Approximate values: calculated results with some random noise added.

Within the approximate HSE06 approximation, the (1+/1-) level relative to the valence band maximum for the P_{C}–O_{i} center in 4H-SiC (remark: P_C–O_i(+1) is lower with its parts further apart) takes the value about 2.0 eV.
Our approximate HSE06 estimate of the (2+/0) level relative to the valence band maximum for the Al_{Ga}–C_{O} center in beta-Ga2O3 (remark: Al_Ga–C_O(+2) has rearranged away from the named sites; the host may rearrange around Al_Ga–C_O(+2)) is 2.3 eV.
The (5-/6-) level relative to the valence band maximum for the Vac_{Si}–O_{i} center in beta-Si3N4 (P63/m) (remark: the host may rearrange around v_Si–O_i(-5); v_Si–O_i(-5) may not be converged; the host may rearrange around v_Si–O_i(-6); v_Si–O_i(-6) may not be converged; v_Si–O_i can rearrange into a lower defect), according to approximate PBE0, is about 4.71 eV.
As for the In_{Hf}–Sn_{Hf} center in m-HfO2, the (1-/3-) level relative to the valence band maximum with approximate PBE0 comes out at 4.89 eV.
Approximate HSE06 (1+/0) level relative to the valence band maximum for the B_{N}–B_{N} center in hexagonal BN: 0.67 eV.
For the (0/2-) level relative to the valence band maximum of the Mg_{Hf}–Si_{Hf} center in monoclinic HfZrO4 (Pc, long-range-ordered alloy) (remark: the host may rearrange around Mg_Hf–Si_Hf(0)), approximate r²SCAN yields about 0.69 eV.
Method: approximate HSE06; property: (1-/2-) level relative to the valence band maximum; structure: the Na_{Mg}–Na_{Mg} center in rock-salt MgO; value: about 1.3 eV.
Based on approximate PBE0, the (0/1-) level relative to the valence band maximum for Lu_{Hf} in ferroelectric orthorhombic HfO2 is estimated at 0.54 eV.
